Surrogate-model predictions

estimated r²SCAN+rVV10 gives Cmmm Ta5B6(010) on P42/mnm CrO2(101) a work of separation of 2.69 J/m². estimated r²SCAN+rVV10 gives a TaNi₃ (010) (Pmmn)/TiGe₂ (010) (Fddd) junction a work of separation of 3.87 J/m². estimated r²SCAN+rVV10 predicts that P6/mmm BaAg5(0001) on Pnma TiB(101) has a work of separation of 2.61 J/m². estimated r²SCAN+rVV10 predicts that P213 CoSi(100) on I-42d MgGeAs2(001) (remark: this method failed a lab check: work of separation) has a work of separation of 2.05 J/m². estimated r²SCAN+rVV10 predicts that Fm-3m Ir(100) on P-3m1 Ta2C(0001) has a work of separation of 7.46 J/m². estimated r²SCAN+rVV10 predicts that a Ta₂O₅ (100) (C2/c)/WS₂ (0001) (P6₃/mmc) junction has a work of separation of 0.4 J/m². estimated r²SCAN+rVV10 gives a SmRh (111) (Pm3̄m)/Ti₃Al (0001) (P6₃/mmc) junction a work of separation of 3.64 J/m². estimated r²SCAN+rVV10 gives R-3m NiBr2(0001) on P63mc AlN(10-10) a work of separation of 0.36 J/m². estimated r²SCAN+rVV10 predicts that a CoSi₂ (111) (Fm3̄m)/SnSe₂ (0001) (P3̄m1) junction (remark: this method failed a lab check: work of separation) has a work of separation of 1.3 J/m². estimated r²SCAN+rVV10 predicts that a TbTe (100) (Fm3̄m)/MgF₂ (100) (P4₂/mnm) junction (remark: this method failed a lab check: work of separation) has a work of separation of 0.51 J/m². estimated r²SCAN+rVV10 gives a NbRu (110) (P4/mmm)/ThRh₃ (100) (Pm3̄m) junction a work of separation of 5.46 J/m². estimated r²SCAN+rVV10 gives a V₃Sb (110) (Pm3̄n)/SiO₂ (110) (I4̄2d) junction (remark: this method failed a lab check: work of separation) a work of separation of 2.78 J/m².